Approximate values from a learned model for known or invented materials

ZrOS [P213], As on S's site, in the growth that favours it most by ML-r²SCAN with HSE06 band edges (remark: further charges may be stable) -> energy of defect formation with the Fermi level at the gap centre 1.43 eV
monoclinic Cr$_5$MnCo$_6$ [P2/m], (001) surface by an ML model of the study of adsorption in HSE06+D4 (starting from r²SCAN's structures) -> ΔE$_{ads}$ of O (HSE06-D4) -1.19 eV
melt-quenched amorphous (ZrO$_2$)$_{0.42}$(TeO$_2$)$_{0.32}$(SiO$_2$)$_{0.26}$ by ML-r2SCAN meta-GGA (remark: a learned potential made the glass) -> static dielectric constant ε$_0$ 13.9
rhombohedral Cs$_8$OI$_3$Br$_3$ [R-3m] by ML-r²SCAN+rVV10 -> heat of formation -1.75 eV/atom
trigonal BaSr$_3$Nb$_2$Fe$_4$As$_8$ [P3] by ML-r2SCAN meta-GGA -> bulk modulus B 56 GPa
cubic manganese (Mn) [I-43m], chromium dissolved at low concentration by ML-r2SCAN meta-GGA -> enthalpy of solution from the pure element -0.16 eV
monoclinic strontium orthotitanate (Sr$_2$TiO$_4$) [P2$_1$/c], for T = 300 K by ML-r2SCAN meta-GGA -> κ$_{lat}$ without phonon-isotope scattering 2.15 W/(m K)
Li4Co3CrO8 [R-3m] by ML-HSE06 hybrid DFT -> predicted bandgap energy 3.81 eV
trigonal Zr$_2$Ta$_2$Mn$_6$Nb$_5$Pt$_3$ [P-31m] by ML-r2SCAN meta-GGA -> heat of formation -0.31 eV/atom
melt-quenched amorphous Mo$_{72}$Fe$_{14}$N$_{14}$ by ML-r2SCAN meta-GGA (remark: a learned potential made the glass) -> formation energy 0.13 eV/atom
Hf3Rh5 on Ga2AsSb(001) by ML-r2SCAN meta-GGA -> interfacial energy 0.75 J m⁻²
Pm-3m TmIn$_3$(110)/Pmn2$_1$ copper selenophosphate (010) interface by ML-r²SCAN+rVV10 with HSE06 band edges (remark: this method failed a lab check; 4f levels left out) -> n-type Schottky barrier 0.48 eV
ZrMo6O20 [C2/m], (100) surface by ML-r2SCAN meta-GGA -> surface formation energy 0.25 J m⁻²
alpha-tantalum, tin dissolved at low concentration by ML-r2SCAN meta-GGA -> enthalpy of solution from the pure element -0.36 eV
TiSi2 on AlGaN2(0001) by ML-r²SCAN with HSE06 band edges (remark: this method failed a lab check) -> n-type Schottky barrier 1.37 eV
MnAl$_2$Te$_4$ homobilayer by ML-r²SCAN+rVV10 (remark: this method failed a lab check) -> work of adhesion (W$_{ad}$) 0.241 J m⁻²